Estimates, from a fitted model

Columns: ML-estimated highest optical phonon frequency [cm^-1]; ML-estimated enthalpy of formation ΔH_f [eV/atom]; ML-estimated modulus of rigidity [GPa]; ML-estimated bulk modulus [gigapascals]; ML-estimated thermal conductivity κ [W/(m K)]
Sn3AgEu2 is 149 -0.63 23.8 43 4.94
PrSbS4 is 386 -1.12 20.9 47 1.22
KAgC2O2 is 1778 -0.82 12.7 30 1.53
CuVAs2 is 300 -0.32 52 100 4.63
AsH8IN4 is 3074 -0.13 7.4 14 1.77
PdAl2Cs2 is 374 -0.28 7.8 17 9.2
Ca3Zr2S7 is 381 -2.09 32.2 65 1.73
MgDyO3 is 648 -3.35 86 160 5.01
Ta2CuO6 is 901 -2.59 79 200 4.89
Co3Si2As3O16 is 1011 -1.79 52 90 5.4
Rb1.8Tl0.2PtBr4 is 228 -1.30 6.6 12 0.55
CoNb is 285 -0.18 81 220 15.8
LiCs3(IrO3)2 is 751 -1.39 17.6 42 1.48
Al5Tm3O12 is 878 -3.68 112 190 8.9
Cu0.15Tl2.85SbS3 is 333 -0.36 7.4 21 0.380
MnGe2As2 is 256 -0.16 36.1 59 4.58
SnSe0.2O0.8 (Pnma) is 490 -1.22 23.8 34 2.10
Al3Li is 352 -0.12 35.6 61 117
Re3Rb2I3Se4 is 302 -0.70 8.0 15 0.72
WTiO5 is 1017 -2.60 39.5 69 3.05
Ca2Sb2Zn is 226 -0.86 24.6 43 1.44
SiSnTe3 is 482 -0.23 11.7 26 1.27
BiGdF is 282 -2.41 25.8 61 11.8
Sn2SrK2F10 is 500 -3.05 17.3 37 1.08
Ag6CdCl8 is 217 -0.77 8.0 37 0.356
SrSnSi3O9 is 1099 -2.97 56 120 2.71
Ba0.1Sr1.9Fe0.97Te0.89O6 is 759 -2.38 69 150 3.50
Pd0.97Pt0.03F4 is 662 -1.31 18.5 31 2.65
MoCuS4 is 500 -0.47 17.9 34 4.01
Ge2PbSe5 is 303 -0.37 14.3 28 0.74